Machine-learning estimates, not calculations

Calculations on Nb on Al's site next to a vacancy of Al in alpha-Al2O3 [R-3c] with estimated hybrid DFT (HSE06) yield a binding energy (positive if they attract) (Fermi level at mid-gap) of 2.83 eV.
Calculations on the aluminum–scandium complex (Al_{C}–Sc_{Si}) in 4H-CSi [P63mc, #186] with ML-predicted hybrid DFT (HSE06) yield a binding energy (positive if they attract) (Al_C(-1) + Sc_Si(-1) → Al_C–Sc_Si(-2)) of -0.89 eV.
Calculations on the arsenic–titanium complex (As_{Zr}–Ti_{Zr}) in monoclinic O2Zr with ML-estimated hybrid DFT (HSE06) yield a binding energy (positive if they attract) (As_Zr(-1) + Ti_Zr(0) → As_Zr–Ti_Zr(-1)) of 0.22 eV.
With ML-hybrid DFT (HSE06), we obtain for the molybdenum–beryllium complex (Mo_{Al}–Be_{i}) in AlN (remark: shallow levels aren't counted) a transition level above valence band (+3/+2) of 1.87 eV.
With estimated hybrid DFT (HSE06), we obtain for the molybdenum–iron complex (Mo_{Hf}–Fe_{i}) in baddeleyite-type HfO2 a binding energy (positive if they attract) (Mo_Hf(+2) + Fe_i(+1) → Mo_Hf–Fe_i(+3)) of -0.3 eV.
Calculations on the oxygen–vacancy complex (O_{Ge}–V_{Ge}) in zinc-blende GeSi (an ordered alloy) with ML-predicted hybrid DFT (HSE06) yield a binding energy (positive if they attract) (O_Ge(0) + v_Ge(-1) → O_Ge–v_Ge(-1)) of 1.7 eV.
With surrogate hybrid DFT (HSE06), we obtain for the vacancy–lithium complex (V_{Ga}–Li_{i}) in GaN (remark: shallow levels aren't counted) a transition level above valence band (+1/0) of 0.67 eV.
Calculations on the phosphorus–carbon complex (P_{Si}–C_{i}) in Si with surrogate hybrid DFT (HSE06) yield a binding energy (positive if they attract) (between neutral defects) of 0.99 eV.
Calculations on the sodium–fluorine complex (Na_{Zr}–F_{i}) in HfO4Zr [Pc, #7] (an ordered alloy) with estimated hybrid DFT (HSE06) (remark: shallow levels aren't counted) yield a transition level above valence band (-2/-4) of 2.16 eV.
With estimated hybrid DFT (HSE06), we obtain for the calcium–titanium complex (Ca_{Si}–Ti_{Si}) in β-N4Si3 a binding energy (positive if they attract) (Ca_Si(0) + Ti_Si(0) → Ca_Si–Ti_Si(0)) of 0.59 eV.
Calculations on In on Ge's site next to Si on O's site in α-quartz GeO2 [P3121] with ML-predicted hybrid DFT (HSE06) yield a binding energy (positive if they attract) (In_Ge(0) + Si_O(+2) → In_Ge–Si_O(+2)) of 3.86 eV.
With ML-predicted hybrid DFT (HSE06), we obtain for the lithium–tin complex (Li_{Si}–Sn_{Si}) in alpha-quartz O2Si [P3221, #154] (remark: shallow levels aren't counted) a transition level above valence band (+1/0) of 1.73 eV.